Within an ML model of the study of a defect (r2SCAN+rVV10, against HSE06's band edges), interstitial K in MgHg2CdSe4 [I-42m] (remark: further charges may be stable) is found to have a defect's formation energy in mid-gap, under the growth that favours it of 1.00 eV.
A Se-on-Cs antisite in monoclinic CsBiMoSe5 [No. 4] (in the growth limit that most favours this defect) was studied in ML-r2SCAN+rVV10 with HSE06 band edges (remark: further charges may be stable), where its formation energy with Fermi level in mid gap equals 1.02 eV.
Within ML-r2SCAN with HSE06 band edges, a C-on-N substitution in tetragonal AlN (aluminum nitride) [No. 136] (in the growth limit that most favours this defect) (remark: further charges may be stable) is found to have a formation energy with Fermi level in mid gap of 1.56 eV.
Within ML-r2SCAN with HSE06 band edges, a Ge-on-vanadium substitution in orthorhombic RbCu2VS4 [No. 40] (in the growth limit that most favours this defect) (remark: further charges may be stable) is found to have a formation energy with Fermi level in mid gap of 0.41 eV.